Provenance: each value below was estimated by a machine-learned model emulating the named method, and none was calculated or measured. Some random noise has been added.

Density functional theory with ML-predicted hybrid DFT (HSE06) puts the neutral-interstitial binding energy for the defect in Si made by adding the sodium interstitial to the vacancy-centred B3V cluster at about 3.8 eV.
Method: ML-predicted hybrid DFT (HSE06); property: binding energy (positive if they attract) (between neutral defects); structure: zinc in an interstitial position neighboring vanadium in an interstitial position in zinc-blende SiGe (alloy in an ordered configuration); value: about 1.1 eV.
The ML-predicted hybrid DFT (HSE06) data give the pairing energy for neutral defects (positive if bound) for interstitial Ti next to a substitutional Ag atom in Si-I as 1.9 eV.
The table lists the ML-predicted hybrid DFT (HSE06) E_bind for neutral defects (isolated defects minus complex) for a Mo–Zr defect pair (MoGe–ZrGe) in diamond-cubic germanium as 1.8 eV.
The ML-predicted hybrid DFT (HSE06) functional places the association energy (neutral pair from neutral constituents, positive means attraction) for interstitial S next to interstitial Zr in diamond-cubic Ge (Fd-3m) at 1.4 eV.
For a single ruthenium interstitial trapped by a complex of one vacancy and three Mg on adjoining lattice sites in silicon-I, the ML-predicted hybrid DFT (HSE06) attachment energy (one extra neutral interstitial joining a neutral cluster, positive if bound) is 2.12 eV.
For an extra manganese atom between lattice sites bound to a dopant-vacancy complex of composition Sn3V in diamond cubic Si (Fd-3m), we find the ML-predicted hybrid DFT (HSE06) trapping energy (energy released when the neutral cluster binds one more neutral interstitial) to be about 2.1 eV.
We consider a Mnᵢ-Nb_Ge pair in germanium, for which the ML-predicted hybrid DFT (HSE06) binding energy (positive if they attract) (between neutral defects) is 1.52 eV.
The ML-predicted hybrid DFT (HSE06) functional places the pairing energy (neutral pair from neutral constituents, positive = bound) for the Ru_Si–W_Ge complex in zinc blende Si₀.₅Ge₀.₅ (ordered alloy) at about 1.37 eV.
Property: interstitial detachment energy (cost of moving the added interstitial far from the cluster, all species neutral); system: the complex formed when the carbon interstitial joins a vacancy whose nearest neighbours include three As in diamond-cubic Ge (Fd-3m); ML-predicted hybrid DFT (HSE06) value: 1.7 eV.
ML-predicted hybrid DFT (HSE06) | the complex formed when the scandium interstitial joins the vacancy-dopant cluster Se4V in diamond cubic Si (Fd-3m) (remark: all defects neutral) | binding energy of the added interstitial | 1.17 eV
If ML-predicted hybrid DFT (HSE06) is used for the Se_Si–Au_i pair in zinc-blende Si0.5Ge0.5 (F-43m, compositionally ordered alloy), the resulting binding energy (positive if they attract) (between neutral defects) is about 1.3 eV.
Q: What is the ML-predicted hybrid DFT (HSE06) binding energy of the complex (neutral pair from neutral constituents, > 0 is attractive) for interstitial fluorine complexed with substitutional platinum in diamond cubic silicon? A: about 0.7 eV.
ML-predicted hybrid DFT (HSE06) binding energy (positive if they attract) (between neutral defects) for Cd_Si–Ru_Si in zinc-blende Si0.5Ge0.5 (F-43m, No. 216, an ordered alloy): 0.57 eV.
